Estimates for ideal, clean interfaces

Compound & Method & Remark & Work of separation [J/m²] \\
\hline
YGe$_{3}$ (001)/LaPd$_{3}$ (100) & ML-estimated r2SCAN+rVV10 & - & 3.26 \\
orthorhombic BaTiO$_{3}$ (100)/La$_{2}$O$_{2}$Te (101) & ML-estimated r2SCAN+rVV10 & - & 1.7 \\
LaCu$_{2}$ (0001)/HfO$_{2}$ (010) [Pbca] & ML-estimated r2SCAN+rVV10 & this method failed a lab check: work of separation & 1.86 \\
Zr$_{5}$Al$_{3}$C (0001)/Mo$_{2}$GaC (0001) & ML-estimated r2SCAN+rVV10 & - & 4.89 \\
HfRu (110)/LiGa (111) & ML-estimated r2SCAN+rVV10 & - & 2.18 \\
BaPbO$_{3}$ (100)/FeSi (110) & ML-estimated r2SCAN+rVV10 & - & 3.32 \\
Fm-3m Pt(110) on P42/mnm IrO2(100) & ML-estimated r2SCAN+rVV10 & - & 2.54 \\
Ti$_{2}$AlN (0001)/RbYS$_{2}$ (0001) & ML-estimated r2SCAN+rVV10 & this method failed a lab check: work of separation & 0.27 \\
VIr$_{3}$ (111)/MgH$_{2}$ (101) & ML-estimated r2SCAN+rVV10 & this method failed a lab check: work of separation & 2.57 \\
Y$_{3}$Ge$_{4}$ (001)/MgO (100) & ML-estimated r2SCAN+rVV10 & this method failed a lab check: work of separation & 0.67 \\
As (0001)/CsHgF$_{3}$ (100) & ML-estimated r2SCAN+rVV10 & this method failed a lab check: work of separation & 0.64 \\
Fm-3m TiC(100) on P63mc GaN(10-10) & ML-estimated r2SCAN+rVV10 & this method failed a lab check: work of separation & 1.65 \\
CoSi$_{2}$ (110)/In$_{2}$S$_{3}$ (001) & ML-estimated r2SCAN+rVV10 & this method failed a lab check: work of separation & 1 \\
ScNiSb (110)/GeSe (001) & ML-estimated r2SCAN+rVV10 & - & 1.36 \\
ZrAl$_{3}$ (101)/Pt$_{2}$Ge$_{3}$ (100) & ML-estimated r2SCAN+rVV10 & - & 3.23 \\
δ-NbN (100)/ScAs (100) & ML-estimated r2SCAN+rVV10 & - & 1.26 \\
TiAl$_{3}$ (001)/HoTe (100) & ML-estimated r2SCAN+rVV10 & - & 1.62 \\
Nb$_{3}$Se$_{4}$ (10$\bar{1}$0)/LuRh$_{2}$ (100) & ML-estimated r2SCAN+rVV10 & - & 2.07 \\
interface between Pb (001) and N-terminated Ti$_{3}$AlN (111) & ML-estimated r2SCAN+rVV10 & this method has passed no lab check, and failed one on pairs that react & 1.18 \\
MnPt (110)/Ta$_{3}$AlC$_{2}$ (0001) & ML-estimated r2SCAN+rVV10 & - & 4.58 \\
Ba$_{2}$ZrO$_{4}$ (001)/Cu$_{2}$CdSiTe$_{4}$ (001) & ML-estimated r2SCAN+rVV10 & - & 0.76 \\
Sc$_{5}$Si$_{3}$ (10$\bar{1}$0)/Ca (110) & ML-estimated r2SCAN+rVV10 & - & 1.55 \\
CuAl$_{2}$ (110)/Zr (10$\bar{1}$0) & ML-estimated r2SCAN+rVV10 & - & 3.29 \\
Zr$_{5}$Ge$_{3}$ (10$\bar{1}$0)/AlInP$_{2}$ (001) [zincblende (100)] & ML-estimated r2SCAN+rVV10 & this method failed a lab check: work of separation & 2.6 \\
interface between CuZn (110) and BeO (10$\bar{1}$0) & ML-estimated r2SCAN+rVV10 & this method failed a lab check: a work of adhesion's change between two substrates & 0.66 \\
HoTl (110)/SnO (001) & ML-estimated r2SCAN+rVV10 & this method failed a lab check: work of separation & 0.91 \\
BaHI (001)/MoSe$_{2}$ (0001) & ML-estimated r2SCAN+rVV10 & - & 0.19 \\
AlB$_{2}$ (10$\bar{1}$2)/TaO$_{2}$ (100) & ML-estimated r2SCAN+rVV10 & - & 0.94 \\
Nb$_{3}$Au (110)/Ag (110) & ML-estimated r2SCAN+rVV10 & - & 3.08 \\
P6/mmm YCu5(10-10) on Pbam Ru5Si3(100) & ML-estimated r2SCAN+rVV10 & - & 4.16 \\
InAs (111)A/ZnTe (111)A & ML-estimated r2SCAN+rVV10 & - & 0.99 \\
Bi (0001)/TaB (010) & ML-estimated r2SCAN+rVV10 & - & 1.88 \\